Surrogate-model predictions (not first-principles results).

Within ML-r2SCAN+rVV10, aluminum azide (space group #221) is found to have a predicted band-gap energy of 3.8 eV.
Within an ML model of the study of adsorption in HSE06 (starting from r2SCAN's structures), a (210)-oriented surface of Ac-Mn-Ga compound AcMnGa3 (space group #221) is found to have a HSE06-calculated hydrogen adsorption energy ΔE_H of -0.4 eV.
Within ML-r²SCAN, Na3Ge5TaO14 (space group #150) is found to have a bulk modulus K of 73 GPa.
Within ML-r2SCAN+rVV10, the Re(0001)–ZrNCl monolayer interface is found to have an energy per unit area to separate the interface into unrelaxed slabs of 0.5 J m-2.
amorphous Si50La29B21 oxide was studied in ML-r2SCAN+rVV10 (remark: a learned potential made the glass), where its material density equals 3.7 g cm⁻³.
ZrAgPt2 (space group P-1) was studied in ML-r²SCAN, where its heat of formation equals -0.8 eV per atom.
Within ML-r²SCAN, the (101) surface of Sr4As2Te (space group I-42d) is found to have a surface energy per unit area of 0.7 J m-2.
Within ML-r2SCAN with HSE06's shift, amorphous As28Ge9Si11Se52 (remark: a learned potential made the glass; this method failed a lab check) is found to have a predicted Tauc bandgap E_g of 1.6 eV.
MgO-SiO2 glass (molar ratio 72:28) was studied in ML-HSE06 (remark: a learned potential made the glass), where its predicted E_g including tail states equals 5.0 eV.
Within ML-r²SCAN, lithium in palladium at 700 K is found to have a Gibbs free energy of grain boundary segregation of 0.0 eV.
KAuBeH7 (potassium gold beryllium hydride) (space group #4) was studied in ML-r²SCAN, where its heat of formation equals -0.1 eV per atom.
Within ML-r2SCAN with HSE06 band edges, the Mg2Cu/Ge(111) interface (remark: this method failed a lab check) is found to have an n-type Schottky barrier height of 0.6 eV.
A neutral O vacancy in Ca8CrHf3Ta4O24 (space group #221) (O-rich regime) was studied in ML-r²SCAN, where its energy of formation equals 6.3 eV.
Si2O3F2 (space group P321) was studied in ML-r²SCAN, where its m_h equals 7 m₀.
Ga50Se31Ti19 glass was studied in ML-r2SCAN+rVV10 (remark: a learned potential made the glass), where its formation energy per atom equals -0.4 eV per atom.
Within ML-r²SCAN, ZrSi2O6 (space group #15) is found to have a bulk modulus K of 100 GPa.